Approximate values from a learned model (not calculations)

ML-r²SCAN+rVV10 run on Zr3Se2S (P-62m) finished: shear elastic modulus = 81 GPa
ML-r²SCAN+U run on Li2Ni3Si3O10 (C2/c) finished: shear elastic modulus = 65 GPa
ML-DFT (r2SCAN) run on CsCaAsO4 (P21/m) finished: shear elastic modulus = 14.3 GPa
ML-DFT (r2SCAN) run on Ti2VPd9 (I-4m2) finished: shear elastic modulus = 83 GPa
ML-r²SCAN+rVV10 run on FrNa2F3 (I4/mmm) finished: shear elastic modulus = 20.2 GPa
ML-DFT (r2SCAN) run on AgTaSc2C2 (P63/mmc) finished: shear elastic modulus = 67 GPa
ML-DFT (PBEsol) run on FeBaTe2 (P4/nmm) finished: shear elastic modulus = 20.5 GPa
ML-DFT (r2SCAN) run on Ca4Cu4Er3 (Immm) finished: shear elastic modulus = 16.4 GPa